- Ag$_{2}$SnH$_{2}$F$_{8}$ (C2/m, no. 12): ML-HSE06 predicted band gap 3.76 eV
- Rb$_{2}$PdWO$_{4}$ (P4mm, no. 99): ML-HSE06 predicted band gap 1.61 eV
- CsCOF$_{3}$ (P2$_{1}$/c, no. 14): ML-HSE06 predicted band gap 8.47 eV
- Bi2TeSe2 (R-3m): ML-HSE06 predicted band gap 1.06 eV
- Ba$_{3}$ScTi$_{2}$O$_{9}$ (Cmcm, no. 63): ML-HSE06 predicted band gap 0.00 eV
- SrLi$_{3}$Ca$_{4}$O$_{12}$ (Im$\bar{3}$, no. 204): ML-HSE06 predicted band gap 0.05 eV
- Al$_{2}$W$_{3}$N$_{6}$ (Cmcm, no. 63): ML-HSE06 predicted band gap 0.98 eV
- LiGaZn$_{2}$O$_{4}$ (I$\bar{4}$2m, no. 121): ML-HSE06 predicted band gap 3.56 eV
- SrSnP$_{2}$WO$_{11}$ (Cc, no. 9): ML-DD-RSH-CAM with spin-orbit coupling predicted band gap 6.43 eV
- Al24IrB7N32 (P1): ML-HSE06 predicted band gap 1.93 eV
- HfSn(BeO3)2 (R-3): ML-HSE06 predicted band gap 5.80 eV
- LiVF$_{5}$·H$_{2}$O (C2, no. 5): ML-HSE06 predicted band gap 3.80 eV
- Nd$_{28}$C$_{2}$O$_{41}$ (P3, no. 143): ML-evGW0 (remark: 4f levels left out) predicted band gap 5.12 eV
- Tl$_{2}$CaO$_{4}$ (R$\bar{3}$m, no. 166): ML-HSE06+D3 predicted band gap 1.27 eV
- Y$_{4}$BeI$_{5}$ (P4/m, no. 83): ML-HSE06 predicted band gap 0.00 eV
- MoAs$_{2}$O$_{6}$ (Cmcm, no. 63): ML-HSE06 predicted band gap 2.19 eV
- Bi$_{2}$AsN (P321, no. 150): ML-HSE06 predicted band gap 0.09 eV
- TiNbN (Pmmn, no. 59): ML-HSE06 predicted band gap 0.00 eV
- Ba$_{5}$Hf$_{4}$S$_{13}$ (I4/mmm, no. 139): ML-HSE06 predicted band gap 1.33 eV
- Cs3KPb2F9 (P4/nmm): ML-HSE06 predicted band gap 0.00 eV
- BaPa$_{2}$N$_{4}$ (Fd$\bar{3}$m, no. 227): ML-HSE06 predicted band gap 2.93 eV
- Cd3GaS4Cl (P-4): ML-HSE06 predicted band gap 2.73 eV
- Ba$_{3}$NbV$_{2}$Bi$_{3}$ (I4/mmm, no. 139): ML-HSE06 predicted band gap 0.00 eV
- NH$_{4}$(HCl)$_{7}$Cl (P2$_{1}$/c, no. 14): ML-HSE06 predicted band gap 5.91 eV
- Ca2SiS4 (Fddd): ML-HSE06 predicted band gap 3.78 eV
- Sr$_{2}$BeSbAs (Cmc2$_{1}$, no. 36): ML-HSE06 predicted band gap 0.87 eV
- C$_{6}$H$_{14}$N$_{2}$O$_{2}$Si (Cm, no. 8): ML-HSE06 predicted band gap 6.26 eV
- Rb$_{2}$KLaCl$_{6}$ (P2$_{1}$/c, no. 14): ML-HSE06 predicted band gap 6.83 eV
- Zr$_{8}$H$_{8}$N$_{6}$O$_{3}$ (P$\bar{1}$, no. 2): ML-HSE06 predicted band gap 2.27 eV
- LiBaSb (P63/mmc): ML-HSE06 predicted band gap 1.25 eV
- CdInSnCl5 (P3m1): ML-G0W0 with spin-orbit coupling predicted band gap 4.36 eV
- NaAl$_{2}$AgF$_{8}$ (C2/m, no. 12): ML-HSE06 predicted band gap 5.17 eV